Surrogate-model predictions

Task: estimate the estimated r2SCAN+rVV10 result for La10Si8O3(10-10) grown on Si2N2O(100) (remark: this method failed a lab check: work of separation).
Answer: work of separation 2.9 J/m2

Task: estimate the estimated r2SCAN+rVV10 result for As2Te3(100) grown on OsAl2(001).
Answer: work of separation 0.8 J/m2

Q: What does estimated r2SCAN+rVV10 give for HoTl(110) grown on GdNbO4(010) (remark: this method failed a lab check: work of separation)?
A: The work of separation is 1.3 J/m2.

Q: What does estimated r2SCAN+rVV10 give for ZrRu(100) grown on Sc3InN(110)?
A: The work of separation is 3.3 J/m2.

Q: What does estimated r2SCAN+rVV10 give for HfTe2(0001) grown on Bi2O3(010) (remark: this method failed a lab check: work of separation)?
A: The work of separation is 0.2 J/m2.

Task: estimate the estimated r2SCAN+rVV10 result for RuAl(110) on TeO2(101) (paratellurite structure) (remark: this method failed a lab check: a work of adhesion's change between two substrates).
Answer: work of separation 1.3 J/m2

Task: estimate the estimated r2SCAN+rVV10 result for NbAs(101) grown on Ti5Al2C3(0001).
Answer: work of separation 3.7 J/m2

Task: estimate the estimated r2SCAN+rVV10 result for Pm-3m Sr3SnO(110) on F-43m BeS(110) (remark: this method failed a lab check: work of separation).
Answer: work of separation 0.5 J/m2